W2Mg2N [No. 187] by ML-DFT-r2SCAN => predicted bandgap energy 0.00 eV
magnesium hydroxide bromide [No. 186] by ML-r2SCAN+rVV10 => predicted bandgap energy 4.46 eV